Compound & Space group & Method & Remark & Result \\
\hline
Sb2Te (0001) contact on cubic ZnS (110), lattice match 2 & - & ML-r²SCAN+rVV10 with HSE06 band edges & this method failed a lab check & electron injection barrier 1.5 eV \\
Ba-Mg-In compound Ba3Mg7In4 & #12 & ML-r2SCAN meta-GGA & - & plasma energy ħω_p 2.7 eV \\